Machine-learning estimates, not calculations

At the surrogate r2SCAN+rVV10 level, orthorhombic TiGe2(111)/TiSi2(010) [Fddd] shows a work of separation of 2.8 J/m².
According to surrogate r2SCAN+rVV10, face-centered cubic Pb(100)/monoclinic Cu2GeSe3(010) (remark: this method failed a lab check: work of separation) has a work of separation of 0.8 J/m².
According to surrogate r2SCAN+rVV10, γ-Ca2GeO4(010)/t-ZrO2(100) has a work of separation of 1.6 J/m².
At the surrogate r2SCAN+rVV10 level, Ti-terminated 211 MAX-structured Ti2SnC(0001) covered by Sr(111) (remark: this method has passed no lab check, and failed one on pairs that react) shows a work of separation of 1.8 J/m².
According to surrogate r2SCAN+rVV10, cubic TiC(100)/tetragonal Mo2N(001) has a work of separation of 4.6 J/m².
According to surrogate r2SCAN+rVV10, hexagonal VP(10-10)/tetragonal TmOI(001) (remark: this method failed a lab check: work of separation) has a work of separation of 0.2 J/m².
At the surrogate r2SCAN+rVV10 level, rutile-type IrO2(101)/body-centered cubic Mo(100) shows a work of separation of 4.6 J/m².
At the surrogate r2SCAN+rVV10 level, hexagonal Be(10-11)/AlB2-type YbSi2(11-20) shows a work of separation of 1.9 J/m².
According to surrogate r2SCAN+rVV10, tetragonal CoPt(101)/rhombohedral NaErS2(10-11) (remark: this method failed a lab check: work of separation) has a work of separation of 1.3 J/m².
According to surrogate r2SCAN+rVV10, MAX-phase Ti2GaN(0001)/orthorhombic CoB(001) has a work of separation of 6.4 J/m².
At the surrogate r2SCAN+rVV10 level, orthorhombic PdGe(011)/orthorhombic Ru2Si(100) shows a work of separation of 3.4 J/m².
At the surrogate r2SCAN+rVV10 level, orthorhombic Ba2ZnAs2(110)/monoclinic BiO2(111) shows a work of separation of 1.7 J/m².